orthorhombic NiWF6 [C222_1] / ML-r2SCAN+U and HSE06 / high-frequency dielectric constant ε∞ 2.48
SrZnO2 [Cmcm] / ML-r2SCAN meta-GGA / high-frequency dielectric constant ε∞ 3.81
monoclinic Sb3O4F [P2/c] / ML-HSE06 hybrid DFT / high-frequency dielectric constant ε∞ 4.07
monoclinic BaAgSbSe3 [P2_1/m] / ML-HSE06 hybrid DFT / high-frequency dielectric constant ε∞ 9.0